Estimated by a model fitted to DFT

* α-quartz SiO2, Al on Si's site next to N on O's site: ML-estimated HSE06 (remark: shallow levels aren't counted) transition level above valence band (+3/+2) 0.53 eV